Machine-learning estimates for possibly hypothetical materials (not simulated directly).

When Lu3Hf2ScSe4O18 [C2] is calculated with ML-DFT-r2SCAN (remark: without LO-TO splitting), the highest phonon wavenumber at q = 0 (without LO–TO splitting) is 862 1/cm. We ran ML-r2SCAN+rVV10 on Sr<sub>3</sub>SnSe<sub>4</sub> [Pmn2<sub>1</sub>] (remark: without LO-TO splitting) and found that its highest phonon wavenumber at q = 0 (without LO–TO splitting) is 165 1/cm. We ran ML-DFT-r2SCAN on Ba<sub>2</sub>PrTaO<sub>6</sub> [P2<sub>1</sub>/c] (remark: without LO-TO splitting) and found that its highest phonon wavenumber at q = 0 (without LO–TO splitting) is 792 1/cm. We ran ML-r2SCAN+rVV10 on PdTeO<sub>3</sub> [P2<sub>1</sub>/m] (remark: without LO-TO splitting) and found that its highest phonon wavenumber at q = 0 (without LO–TO splitting) is 702 1/cm. We ran ML-DFT-r2SCAN on Sr<sub>2</sub>YPdO<sub>6</sub> [Imm2] (remark: without LO-TO splitting) and found that its highest phonon wavenumber at q = 0 (without LO–TO splitting) is 676 1/cm. When NaTl<sub>2</sub>CrF<sub>6</sub> [Fm-3m] is calculated with ML-r2SCAN+U+rVV10 (remark: without LO-TO splitting), the highest phonon wavenumber at q = 0 (without LO–TO splitting) is 542 1/cm. When Sr<sub>3</sub>PbS<sub>4</sub> [Pm-3m] is calculated with ML-r2SCAN+rVV10 (remark: without LO-TO splitting), the highest phonon wavenumber at q = 0 (without LO–TO splitting) is 196 1/cm. When K<sub>4</sub>MgCl<sub>6</sub> [R-3c] is calculated with ML-r2SCAN+rVV10 (remark: without LO-TO splitting), the highest phonon wavenumber at q = 0 (without LO–TO splitting) is 290 1/cm. We ran ML-r2SCAN+U on quadruple perovskite Al<sub>4</sub>Mn<sub>3</sub>O<sub>12</sub>Y (remark: without LO-TO splitting) and found that its highest phonon wavenumber at q = 0 (without LO–TO splitting) is 749 1/cm. We ran ML-DFT-HSE06 on CsNaZrO3 (cesium sodium zirconium oxide) [P1] (remark: without LO-TO splitting) and found that its highest phonon wavenumber at q = 0 (without LO–TO splitting) is 728 1/cm. We ran ML-DFT-r2SCAN on CsRb<sub>3</sub>Cr<sub>4</sub>O<sub>14</sub> [P4/n] (remark: without LO-TO splitting) and found that its highest phonon wavenumber at q = 0 (without LO–TO splitting) is 1026 1/cm. We ran ML-DFT-r2SCAN on CeNi<sub>5</sub> [P6/mmm] (remark: without LO-TO splitting) and found that its highest phonon wavenumber at q = 0 (without LO–TO splitting) is 303 1/cm. We ran ML-r2SCANh on Na5ReN4 [P212121] (remark: without LO-TO splitting) and found that its highest phonon wavenumber at q = 0 (without LO–TO splitting) is 950 1/cm. We ran ML-DFT-r2SCAN on strontium pyrovanadate [P2<sub>1</sub>] (remark: without LO-TO splitting) and found that its highest phonon wavenumber at q = 0 (without LO–TO splitting) is 944 1/cm. When Ta<sub>2</sub>V<sub>3</sub>PO<sub>15</sub> [R3m] is calculated with ML-r2SCAN+U (remark: without LO-TO splitting), the highest phonon wavenumber at q = 0 (without LO–TO splitting) is 1173 1/cm. When Cs<sub>2</sub>PoCl<sub>6</sub> [Fm-3m] is calculated with ML-r2SCAN+rVV10 (remark: without LO-TO splitting), the highest phonon wavenumber at q = 0 (without LO–TO splitting) is 271 1/cm.